Estimated by a model fitted to DFT

* zinc blende GaP, Zn–As complex (Zn_Ga–As_Ga): ML-predicted DFT-HSE06 binding energy (positive if they attract) (As_Ga(+1) + Zn_Ga(-1) → As_Ga–Zn_Ga(0)) 0.42 eV
* diamond-cubic Ge (Fd3̄m), F–Sn complex (Fᵢ–Sn_Ge): estimated DFT-HSE06 binding energy (positive if they attract) (Sn_Ge(0) + F_i(+1) → Sn_Ge–F_i(+1)) -0.02 eV
* m-HfO₂, K–vacancy complex (Kᵢ–V_Hf): ML-predicted DFT-HSE06 binding energy (positive if they attract) (between neutral defects) 6.07 eV
* zinc blende Si₀.₅Ge₀.₅, Sc–P complex (Sc_Si–P_Si), atomically ordered alloy: ML-DFT-HSE06 binding energy (positive if they attract) (P_Si(+1) + Sc_Si(-1) → P_Si–Sc_Si(0)) 0.36 eV
* beta-Ga₂O₃, Te–Mg complex (Te_O–Mg_Ga): surrogate DFT-HSE06 binding energy (positive if they attract) (Mg_Ga(-1) + Te_O(0) → Mg_Ga–Te_O(-1)) 0.05 eV
* zinc blende ZnTe, Sn–Li complex (Sn_Zn–Li_Zn): ML-predicted DFT-HSE06 binding energy (positive if they attract) (Fermi level at mid-gap) 0.36 eV
* wurtzite GaN, vacancy–Te complex (V_N–Te_N): ML-predicted DFT-HSE06 binding energy (positive if they attract) (Te_N(+1) + v_N(+2) → Te_N–v_N(+3)) -0.06 eV
* c-In₂O₃, Sc–N complex (Sc_In–N_O): ML-estimated DFT-HSE06 binding energy (positive if they attract) (N_O(+4) + Sc_In(0) → N_O–Sc_In(+4)) 0.15 eV
* diamond cubic Si (Fd-3m), interstitial Cr next to interstitial Mn: ML-predicted DFT-HSE06 binding energy (positive if they attract) (Cr_i(+1) + Mn_i(0) → Cr_i–Mn_i(+1)) 0.94 eV
* periclase (MgO), Cl–B complex (Cl_O–B_Mg): estimated DFT-HSE06 binding energy (positive if they attract) (B_Mg(-2) + Cl_O(+1) + e⁻ → B_Mg–Cl_O(-2)) 2.44 eV
* cubic Y₂O₃, vacancy–C complex (V_O–C_Y): surrogate DFT-HSE06 binding energy (positive if they attract) (between neutral defects) 2.25 eV
* cubic C (Fd3̄m), Pd–As complex (Pd_C–As_C): ML-estimated DFT-HSE06 binding energy (positive if they attract) (As_C(+1) + Pd_C(0) → As_C–Pd_C(+1)) 0.07 eV